Estimates, from a fitted model

For each compound: ML-estimated shear wave velocity [km·s⁻¹]; ML-estimated volume per atom [Å³]; ML-estimated bulk modulus [GPa]; ML-estimated formation enthalpy [eV/atom]; ML-estimated thermal conductivity [W/(m K)]
B$_4$O is 8 7.5 200 -0.89 70
HfMoFe is 2.5 15.9 180 -0.20 16.7
EuFeCr$_2$O$_9$ is 2.7 14.1 65 -2.12 2.59
NdP$_2$ is 3.0 22 76 -1.21 2.46
ZnBi$_2$S$_4$ is 1.8 24 37 -0.50 0.90
Ba$_{0.92}$Ni$_4$P$_{9.9}$Ga$_{2.1}$ (Im-3) is 3.6 16.1 110 -0.52 8.7
Zr$_3$GaC$_2$ is 4.1 15.5 160 -0.95 21.3
Mn$_{0.3213}$Ca$_{0.7497}$Cu$_{0.02}$Zn$_{0.009}$Te is 2.2 30 39 -1.44 1.50
Ge0.0824Mo1.9776S3 (P21/m) is 3.1 17.0 100 -0.82 3.90
Al$_2$GeO$_5$ is 4.7 10.7 160 -2.93 8.5
Mg$_{2.99}$Y$_{0.01}$Sb$_{1.7}$Bi$_{0.3}$ is 1.9 26 41 -0.48 1.31
Lu$_3$Nd$_5$O$_{12}$ is 2.9 15.1 150 -3.80 2.87
AuBaAlSe$_3$ is 1.7 27 34 -1.27 0.59
Ti$_2$BS is 5.0 13.1 160 -1.25 31.1
Na3TaO4 is 2.9 12.2 76 -2.55 2.56
Ga$_{0.9}$Fe$_{0.1}$ is 2.5 17.2 75 -0.12 15.2
GeSi$_2$Ti$_3$ is 4.3 15.2 140 -0.75 10.9
LuNi$_{0.9}$Co$_{0.1}$Sb is 2.6 20 110 -0.89 2.99
Hf3AlN2 (P63/mmc) is 3.2 14.1 210 -1.39 8.7
Nd$_7$S$_3$I$_9$Br$_6$ is 1.5 33 26 -2.00 0.58
Tb0.9Sm0.1As is 2.7 25 80 -1.64 3.22
Sr$_3$Cr$_2$(SeO$_4$)$_3$ is 2.6 14.6 67 -2.17 2.08
Ba$_3$Sr$_2$Zn$_7$Sb$_2$P$_6$ is 2.5 24 53 -0.81 1.35
KHg$_2$I$_5$ is 1.0 42 12 -0.64 0.323
TaCoGe is 3.0 14.2 210 -0.45 7.9
MnGe$_2$ (P6$_2$22) is 2.9 14.9 100 -0.07 10.9
CsReS2O8 is 1.8 15.9 22 -1.66 2.50
Mg$_3$Ga$_2$Si$_3$O$_{12}$ is 4.5 9.7 160 -2.97 3.99
Te$_2$CuBi is 1.5 28 40 -0.20 1.03
Hg$_{13}$Mn$_4$ is 1.1 20 51 -0.02 16.6
InCl$_3$ (indium(III) chloride) (C2/m) is 1.6 27 13 -1.41 1.72
ZrMoCr is 2.7 17.0 180 -0.03 35.7